Neural-network predictions for real and hypothetical materials (not simulated directly):

[ML-r2SCAN meta-GGA] a-SiO₂/a-HfO₂ (oxide layer: 50% Nb + 50% Sr, 10.9×10¹⁴ cations/cm²) (remark: a learned potential made the glass; this method failed a lab check; the HfO2 is largely crystalline): threshold shift = -0.68 V